Neural-network predictions for materials that may not exist:

When a monoclinic Pd5B2(100)/trigonal HfS2(0001) Schottky contact is calculated with ML-r2SCAN+rVV10 with HSE06 band edges (remark: this method failed a lab check), the electron barrier height is 0.3 eV.
We ran ML-r²SCAN on Ti6Ga4N3O (space group R-3m) and found that its shear modulus of elasticity is 99 GPa.
When amorphous Al9As44Sb47 is calculated with ML-r2SCAN+rVV10 (remark: a learned potential made the glass), the formation energy is 0.0 eV atom⁻¹.
We ran ML-r²SCAN on Na5AgO4 (space group Fddd) and found that its electronic contribution to the dielectric constant from r2SCAN is 3.5.
When the (0 0 1) Ag2CrO4 surface (space group Fddd) (from the bulk band edges) is calculated with ML-HSE, the IP is 7.1 eV.
We ran ML-r²SCAN on the (1 1 1) Ni4H5 surface (space group Cmce) and found that its work function is 4.9 eV.
We ran ML-r2SCAN+U on YInFeNi3O10 (space group P2_1) and found that its bulk modulus K is 184 GPa.
When the (110) surface of Zr2ReRh (space group Fm-3m) is calculated with ML-r²SCAN, the work function is 4.2 eV.
We ran ML-GGA-PBEsol on NiCo4Al3 (space group C2/m) and found that its ρ(300 K) is 8 micro-ohm cm.
We ran ML-r²SCAN on ZrNiGa2 (space group I4mm) and found that its shear modulus of elasticity is 78 GPa.
We ran ML-r2SCAN+rVV10 on CoNi2Sn2S2 (space group C2/m) and found that its shear modulus of elasticity is 49 GPa.
When boron at an interstitial site in Ca4TiN4 (space group P-1) (at the chemical potential limit most favorable to the defect) is calculated with ML-r2SCAN with HSE06 band edges (remark: further charges may be stable), the defect formation energy E^f for a mid-gap Fermi level is 1.1 eV.
We ran ML-r2SCAN+rVV10 on Cs2Gd4Ni4As7 (space group C2) and found that its estimated E_gap is 0.0 eV.
We ran ML-r²SCAN on Tl2Ba2Pb2Mg3In4S16 (space group I-42d) (temperature: 300) and found that its isotopically pure average lattice thermal conductivity at 300 K (r2SCAN, BTE) is 0.4 W m-1 K-1.
When Sr3Pt4Ni2 (space group C2/m) is calculated with ML-r²SCAN, the estimated E_gap is 0.0 eV.
We ran ML-r²SCAN on the a-SiO2/a-HfO2 interface with Ac–Sc oxide interlayer (cation ratio 75:25) (remark: a learned potential made the glass; this method failed a lab check; the HfO2 is largely crystalline) and found that its ΔVt is -0.52 V.
We ran ML-r2SCAN+U+rVV10 on K4Mg2MnVBr12 (space group P1) and found that its estimated E_gap is 2.1 eV.
When MgAl2O4(001) covered by Ag(111) is calculated with ML-r2SCAN+rVV10 (remark: this method failed a lab check), the work of separation is 0.6 J/m^2.
We ran ML-r2SCAN+rVV10 on MoB2(01−12) covered by Ag(111) (remark: this method failed a lab check) and found that its work of separation is 2.4 J/m^2.
We ran ML-r²SCAN on the (0 1 0) Zn2Ga4Te3Se3S2 surface (space group P-1) and found that its IP is 5.8 eV.
When RbZnIn2P3 (space group Ama2) is calculated with ML-r²SCAN, the electronic contribution to the dielectric constant from r2SCAN is 9.
When RaSb2F12 (space group C2) is calculated with ML-r2SCAN+rVV10, the hole eff. mass is 24 m_e.
When Ce3Nb2Si3 (space group P6_3/mcm) is calculated with ML-r²SCAN, the ΔEf is -0.6 eV atom⁻¹.
We ran ML-r²SCAN on HfRu/CdZnTe2(110) and found that its areal energy density of the interface is 1.0 J/m^2.